{"formula": "cubic CoAl(110)/TiO2(100) [P42/mnm] interface", "xc": "ML-r²SCAN+rVV10", "interfacial dipole [eV]": -0.48}
{"formula": "KLiBaCl4", "sg": "Cmcm", "xc": "ML-r²SCAN shifted to the HSE06 gap", "direct optical absorption onset E_onset at 10 μm⁻¹ [eV]": 7.36}
{"formula": "Ta2Pd3O8", "sg": "Pbam", "xc": "ML-DFT-r2SCAN", "c-axis hole effective mass [mₑ]": 2.22}
{"formula": "Zr2Sb", "sg": "Pnma", "xc": "ML-DFT-r2SCAN", "reflectivity for light of wavelength 550 nm [%]": 48.4}
{"formula": "ScMnTeO6", "sg": "C2/c", "xc": "ML-r²SCAN+U", "C44 [GPa]": 76.9}
{"formula": "K2Mg2NiH6", "sg": "Pnma", "xc": "ML-DFT-r2SCAN", "c-axis hole effective mass [mₑ]": 4.5}
{"formula": "ZnIrF6", "sg": "P-31c", "xc": "ML-r²SCAN shifted to the HSE06 gap", "refractive index for 589 nm light polarised parallel to the c-axis": 1.80}
{"formula": "ZrCo3", "sg": "Cmmm", "xc": "ML-DFT-r2SCAN", "unsigned degree of spin polarisation at EF [%]": 43.3}